Formula, Symmetry, Case, Method, Remark, Result
O5 Sc2 Sr2, Ima2, -, ML-r²SCAN, without LO-TO splitting, highest Γ-point phonon frequency 721 1/cm
Y3SiSn2, Cmmm, -, ML-r²SCAN, -, plasma energy ħω_p 3.66 eV
Ag, P63/mmc, dilute Mg solute, ML-r²SCAN, -, solution enthalpy referenced to the pure solute element -0.48 eV
1L GeSe/Ru(0001), -, -, ML-r2SCAN+rVV10, -, unrelaxed W_sep 2.51 J/m2
Al2 Ba1 Mg6, R3, (01-12)-oriented surface, ML-r²SCAN, -, surface energy γ 0.70 J/m2
amorphous Al0.36Zr0.25Na0.2Ba0.19O1.33, -, -, ML-r2SCAN with HSE06's shift, a learned potential made the glass; this method failed a lab check, estimated optical band gap (Tauc) 5.35 eV
Co1 O5 Rh1 Sr2, Cmc21, "(130)-oriented surface, from the bulk band edges", ML-r²SCAN, -, ionization potential 3.83 eV
"CdS/AlAs0.8125P0.1875 heterostructure, coherently strained to (110)-oriented InP", -, -, ML-HSE06 + SOC, this method failed a lab check, conduction band offset E_c(AlAs0.8125P0.1875) − E_c(CdS) 0.75 eV
Mg1 N5 Ti4, C2/m, (110)-oriented surface, an ML model of the study of adsorption in HSE06 (starting from r2SCAN+rVV10's structures), -, ΔE_ads(CO) at the HSE06 level -1.20 eV
Cu1 Mg1 O7 P2, P-1, -, "ML-r2SCAN+U, with HSE06's ε∞", -, static dielectric constant κ 7.0
LaCu2 on 3C-SiC(001), -, -, ML-r2SCAN with HSE06 band edges, this method failed a lab check, barrier height Φ_Bn 0.50 eV
Ca1 In1 Se4 Y1, Pnma, (100)-oriented surface, ML-r2SCAN+rVV10, -, ionization potential 5.99 eV
Be1 Br4 Cs1 Rb1, P21/m, -, ML-HSE06, -, estimated bandgap energy 5.77 eV
Al1 O8 P2 Tl1, P21/c, "Ti incorporated on the Al sublattice (Ti_Al), at the defect's most favorable μ limit", ML-r2SCAN with HSE06 band edges, further charges may be stable, defect formation energy E^f for a mid-gap Fermi level 0.21 eV
As2 Ba1 Re2 Rh2 Si2, C2/m, -, ML-BEEF-vdW, -, enthalpy of formation -0.53 eV per atom
Ba8 In5 O27 Ta5, P-3m1, (10-10)-oriented surface, ML-r²SCAN, -, ionization potential 4.25 eV
amorphous SiO2/HfO2 gate stack with 75% Ta–25% Ba oxide dipole layer, -, -, ML-r²SCAN, a learned potential made the glass; this method failed a lab check; the HfO2 is largely crystalline, ΔV_T -0.550 V
Pt1 Sb1 Si1, Pbca, "Pd interstitial (Pd_i), at the defect's most favorable μ limit", ML-r2SCAN with HSE06 band edges, further charges may be stable, defect formation energy E^f for a mid-gap Fermi level 2.24 eV
gallium oxide (Ga2O3), C2/m, Cr incorporated on the Ga sublattice (Cr_Ga), ML-r2SCAN with HSE06 band edges, further charges may be stable, (+1/0) CTL above the VBM 1.69 eV
Sc1 Se3, I4/mmm, (116)-oriented surface, ML-r²SCAN, -, work function φ 5.29 eV
"Al0.3125Ga0.6875As0.25Sb0.75/In0.375Al0.625As0.75Sb0.25 heterostructure, coherently strained to (001)-oriented InAs", -, -, ML-HSE06 + SOC, this method failed a lab check, conduction band offset E_c(In0.375Al0.625As0.75Sb0.25) − E_c(Al0.3125Ga0.6875As0.25Sb0.75) -0.12 eV
Al4AgSe5, C2/c, (001) surface, ML-r²SCAN, -, ionization potential 5.03 eV
Ge3 Sn1, P-4m2, -, ML-r²SCAN, -, plasma energy ħω_p 1.09 eV
amorphous B0.59Si0.25Sr0.16O1.545, -, -, ML-r2SCAN+rVV10, a learned potential made the glass, elastic modulus (E) 45.7 GPa
YScV2O8, C2, "neutral O vacancy, O-rich", ML-r²SCAN, -, E_form 4.59 eV
Ba12 Ca4 O48 Pb1 Ti15, R3m, -, ML-r2SCANh, -, estimated bandgap energy 3.48 eV
amorphous Si84Sr11Y5 oxynitride with 39% N, -, -, ML-HSE06, a learned potential made the glass, estimated gap with tail states 4.38 eV
Cs1 Ga1 Mg1, P63/mmc, -, ML-HSE06, -, estimated bandgap energy 0.00 eV
As1 Bi1 La2 O7, P21, -, ML-r²SCAN, -, m_h* 2.67 mₑ
crystalline Ta3RuN4 on top of amorphous Al2O3, -, -, ML-r²SCAN, a learned potential made the glass, rigid work of separation 1.10 J/m2
La3 N1 Sb1, Cmmm, -, ML-PBEsol, -, ρ(300 K) 82 micro-ohm cm
tetragonal Rb2KScF6, -, "(112)-oriented surface, from the bulk band edges", ML-r²SCAN, -, ionization potential 8.42 eV